Estimates for ideal, clean interfaces

P-3m1 TiTe2(0001) deposited on Pa-3 ZnSe2(100)
functional: ML-predicted r²SCAN+rVV10
remark: this method failed a lab check: work of separation
work of separation (WoS): 0.28 J m-2